Estimated by a model fitted to DFT

Within surrogate HSE06, arsenic in place of one hafnium atom next to a Sc_Hf substitution in HfO2 [Pca21] is found to have a binding energy at E_F = mid-gap of 0.32 eV.